Estimates, from a fitted model

ML-estimated electron affinity [eV]
Ag0.15Cu1.65Se (Fm-3m): 3.93
K3NaMgSb2: 1.76
ZrBr4: 3.87
BiSe2Cu: 4.34
Sr2Au4I3F19: 4.32
Sn0.9Ga0.1Se2: 5.05
Zn1.45Sn0.55N2: 4.30
KPdCl3: 4.46
ordered Cs0.5Na0.5Br: 0.66
cubic SnH5CN2Cl3 (Pm-3m): 3.42
cubic I4Pb (Pa-3): 4.19
H5GeN2Br3C: 3.46
Sr3Ca3Al4As4P4: 2.62
Li0.4Na0.6F: -0.69
RbAg2PS4: 3.25
hexagonal Ca0.05Sn0.95Te0.9 (P-6m2): 4.23
As4GaMgRb3Sr2: 1.60
Cs2SnP2: 1.50
ordered Zn0.75Hg0.25S: 4.07
LaScF6: 1.91
KTaO5: 1.78
CH5N2SnO3: 2.82
LiSr4C3I3N6: 1.53
RbGaSiS4: 2.48